Crystal, Space group, Theory, States at Fermi level [per eV per atom]
Sn5Pd4Al, P4/mmm, ML-r²SCAN, 0.392
La8Y4Si3Ir3, Pmma, ML-r²SCAN, 0.79
Ta2NbS6, C2/m, ML-r2SCAN+rVV10, 0.406
Ca5Zn2Sn4, Pbam, ML-r²SCAN, 0.280
BiSbPd, Cm, ML-r2SCAN+rVV10, 0.304
Zr2NCu6, C2/m, ML-r²SCAN, 0.417
Y3Hf2N6, R-3m, ML-r²SCAN, 0.325
Ti3NbPt6, P2_1/m, ML-r²SCAN, 0.551